ML-r2SCAN gives zirconium titanium nitride (ZrTi3N3) [No. 160] a bulk modulus of 227 GPa.
ML-r2SCAN gives ZnVO3F [P21/m] an estimated band gap of 2.67 eV.
ML-r²SCAN+rVV10 predicts that a pair of Zn_Hg and Hg_Zn antisite defects in zinc cadmium mercury telluride (Zn2Cd3HgTe6) [No. 9] (charge: 0) has a ΔE for site exchange of a nearby atom pair of -0.04 eV.
ML-r²SCAN+rVV10 gives a-Ge–Te–Se (7 at.% Ge, 21 at.% Te and 72 at.% Se) (remark: a learned potential made the glass) a gravimetric density of 4.61 g/cm³.
ML-r2SCAN gives AuCl3H9I4N3Sn3 [No. 2] (remark: without LO-TO splitting) a highest phonon wavenumber at q = 0 (without LO–TO splitting) of 3328 cm⁻¹.
ML-r2SCAN predicts that VNi3 on AlP (001) has a specific interface energy γi of 0.80 J/m².
ML-r²SCAN and r²SCAN+rVV10 gives Ba3ClInO4 [No. 140] a low-frequency dielectric constant of 24.7.
ML-r²SCAN+rVV10 gives AsBiSe3 (100) [No. 14] an ionisation energy of 5.43 eV.